Estimates, from a fitted model

For each compound: ML-estimated band gap [electronvolts]; ML-estimated ΔH_f [eV/atom]; ML-estimated average atomic volume [Å³]
AlSb3Se9 | 1.2 -0.35 27.6
W0.97Mo0.03Se2 | 1.6 -0.65 20.2
TmFe3B4O12 | 2.5 -2.5 9.78
Ca2VOsO6 | 0.36 -2.5 11.14
AgZn2AlSe4 | 2.4 -0.78 23.3
tetragonal MgCdSn2P4 (space group I-42m) | 1.5 -0.30 24.9
Sr2Dy2Ge4WO16 | 4.2 -2.7 14.02
NaCoP2O7 | 2.9 -2.3 11.61
Rb3Cr1.62Bi0.38Cl9 | 2.3 -1.8 27.3
cubic Gd3Bi5O12 (space group I-43m) | 3.1 -2.2 16.32
Ag2ZnGeSe0.5Te3.5 | 0.8 -0.24 28.7
Al0.04Cd0.96Sb0.1Te0.9 | 1.3 -0.46 33.1
Ba8Fe10B12O41 | 2.4 -2.5 12.68
ZnSnP1.8As0.2 | 1.5 -0.30 22.9
Li0.8Zn0.2Ge1.76Ga0.24N3 (space group Cmc21) | 3.6 -0.50 11.38
Fe3P0.9As0.1O7 | 2.6 -1.9 11.58
Ba0.67Zn0.33B15 | 1.1 -0.19 8.47
RbBiTe2 | 0.58 -0.61 38.0
Cs2Sn3(SbSe5)2 | 1.6 -0.59 32.1
GaSe0.68Te0.32 | 1.8 -0.74 26.0
K0.94Rb0.06Cl | 8.3 -2.3 31.7
CsSn0.9Pb0.1Br3 | 1.8 -1.4 39.0
Ti0.8685Ta0.0965P0.068O1.967 (space group I41/amd) | 3.0 -3.2 11.41
SmBi(SbO4)2 | 3.2 -2.1 13.22